A fitted model's guesses.

When InGeS3 (C2/m) is calculated with ML-r2SCAN + spin-orbit coupling, the valence spin splitting is 0.0 meV. We ran ML-r2SCAN+rVV10 shifted to the HSE06 gap on CsAgScCl$_5$ (C2/c) and found that its direct absorption at 589 nm is 0 per μm. We ran ML-r2SCAN+rVV10 on V$_5$In$_2$Te$_9$ (C2) and found that its lowest plasma frequency is 0.5 eV. We ran ML-r2SCAN+rVV10 shifted to the HSE06 gap on ordered TlGa$_{0.5}$Al$_{0.5}$Te$_2$ (C2) and found that its birefringence at long wavelengths is 0.17. When Cu$_3$NiI$_8$ (C2/m) is calculated with ML-r2SCAN+U+rVV10 shifted to the HSE06 gap, the onset of direct absorption at 10 per μm is 1.4 eV. We ran ML-r2SCAN + spin-orbit coupling on BH13C10N2O4 (C2/c) and found that its valence spin splitting is 0.0 meV. When SrGaAlO4 (C2) is calculated with ML-r2SCAN shifted to the HSE06 gap, the refractive index at 589 nm is 1.7. When FeBeCuGe$_2$ (Pmm2) is calculated with ML-r2SCAN, the size of the spin polarisation at Fermi level is 0 %. We ran ML-r2SCAN on LaNi$_2$P$_2$F$_{17}$ (P-1) and found that its electron polaron mass is 14 m_e. We ran ML-r2SCAN on Ti3Zn8Si3Ag3Ir9 (P3m1) and found that its interband ε2 (2 eV) is 24. We ran ML-r2SCAN on SrAg2SnS4 (I222) and found that its largest shear d is 8 pC/N. When Si on Ga's site in InGaAs2 (P-4m2) is calculated with ML-r2SCAN+rVV10 with HSE06 band edges (remark: further charges may be stable), the transition level below conduction band (+1/0) is 0.0 eV.